Approximate values from a learned model for real and hypothetical materials:

| Crystal | Space group | Functional | Result |
|---|---|---|---|
| tetragonal Sr$_2$Ir$_4$GaSb$_3$ | #115 | ML-r²SCAN | 400–700 nm absorption cross section per volume of a sphere in water in the small-particle limit 23 μm²/μm³ |
| ScMgAgIn | R-3 | ML-r²SCAN | imaginary part of the interband dielectric function at 2 eV 14 |
| hexagonal BaZnGe | #194 | ML-r²SCAN | C33 76 GPa |
| Ir2GeTe | Pmc21 | ML-r²SCAN | cohesive energy per atom with spin-orbit coupling (SOC) 4.8 eV/atom |